Within ML-r²SCAN, Ac1 Ca3 La1 O13 Ti3 (R3m, No. 160) (at 300 K) is found to have a lattice contribution to the thermal conductivity with 100 nm grains of 1.74 W/m-K.
Ba2 Cl1 Li1 O6 (Fm-3m, No. 225) (at 300 K) was studied in ML-r²SCAN, where its lattice contribution to the thermal conductivity with 100 nm grains equals 2.69 W/m-K.
Ag2MgSnTe3S (Cm) (at 300 K) was studied in ML-r2SCAN+rVV10, where its lattice contribution to the thermal conductivity with 100 nm grains equals 0.60 W/m-K.
Ag1 Mg2 S4 Y1 (I-42m, No. 121) (at 300 K) was studied in ML-r²SCAN, where its lattice contribution to the thermal conductivity with 100 nm grains equals 1.52 W/m-K.
As2 Cd1 (Pna21, No. 33) (at 300 K) was studied in ML-r²SCAN, where its lattice contribution to the thermal conductivity with 100 nm grains equals 1.89 W/m-K.
CaTeP2Se2 (Pna21) (at 300 K) was studied in ML-r²SCAN, where its lattice contribution to the thermal conductivity with 100 nm grains equals 0.58 W/m-K.
Co1 Ge1 O6 Y2 (Aem2, No. 39) (at 300 K) was studied in ML-r2SCAN+U, where its lattice contribution to the thermal conductivity with 100 nm grains equals 3.14 W/m-K.
Within ML-r2SCAN+U, Gd5 O20 Sb3 V2 (Cm, No. 8) (at 300 K) is found to have a lattice contribution to the thermal conductivity with 100 nm grains of 1.49 W/m-K.